monoclinic LaMg3Ir (space group No. 11) / ML-r²SCAN / bulk modulus B0 52 GPa
hexagonal Ti (0001)/trigonal SiO2 (01-11) contact / ML-r2SCAN+rVV10 with HSE06 band edges (remark: this method failed a lab check) / electron Schottky barrier 2.35 eV
tetragonal Na2HgO2 (001)/hexagonal Na3P (10-10) / ML-r2SCAN+rVV10 (remark: this method failed a lab check) / separation work 0.47 J/m²
cubic BaCa3F8 (space group No. 221), F vacancy (V_F) / ML-r2SCAN with HSE06 band edges (remark: further charges may be stable) / E(1+/0) - E_VBM 7.25 eV
monolayer PtS2 on MoSi2(110) / ML-r2SCAN+rVV10 with HSE06 band edges (remark: this method failed a lab check) / electron Schottky barrier 1.01 eV
CuAu (101) deposited on X1 oxyorthosilicate-type La2SiO5 (100) / ML-r2SCAN+rVV10 (remark: this method failed a lab check) / ideal work of separation (W_sep) 0.89 J/m²
monoclinic ZrTaNbGa8Mo (space group No. 12) / ML-vdW-DF3-opt2 / E_form -0.33 eV atom⁻¹
rhombohedral SrPb(BO3)2(0001) surface (space group No. 148), from the bulk band edges / ML-r²SCAN / ionisation energy 4.60 eV